Machine-learning estimates, not calculations

According to ML-predicted HSE06, Br migration by the interstitial mechanism in In2O3 [Ia-3] (bixbyite, charge +3) has a migration barrier of 1.57 eV.
According to estimated HSE06, a nearest-neighbor Y$_\text{Sc}$–Zn$_\text{Sc}$ pair in bixbyite scandium oxide (remark: shallow levels aren't counted) has a donor level (0/+) above E$_{v}$ of 0.83 eV.
At the ML-HSE06 level, a nearest-neighbor C$_\text{N}$–Lu$_\text{Si}$ pair in β-silicon nitride [P6$_{3}$/m] shows a binding energy (C$_\text{N}^{+}$ + Lu$_\text{Si}^{+}$ -> (C$_\text{N}$-Lu$_\text{Si}$)$^{2+}$, > 0 is attractive) of 1.14 eV.
At the ML-HSE06 level, aluminum-vacancy-assisted migration of aluminum-site strontium in AlAs (aluminum arsenide) (q = -4) shows a migration barrier of 2.29 eV.
At the estimated r²SCAN level, Hf$_\text{i}$ migration in GaSb (gallium antimonide) (q = +1) shows a migration barrier of 1.72 eV.
At the surrogate HSE06 level, Mg on B's site next to P on N's site in h-BN [P63/mmc] shows a binding energy (Fermi energy at the conduction band edge, > 0 is attractive) of -0.03 eV.
At the ML-estimated r²SCAN level, silicon-vacancy-assisted migration of silicon-site calcium in fluorite-type cobalt disilicide shows a migration barrier of 2.17 eV.
At the ML-HSE06 level, yttrium-vacancy-assisted migration of yttrium-site rhenium in rhombohedral yttrium oxyfluoride (q = +1) shows a migration barrier of 3.41 eV.